These calculated values have been blurred a little, so none is exact

* monoclinic HfO2, point defect Mg_Hf: approximate HSE (0/2-) defect level above the top of the valence band 1.31 eV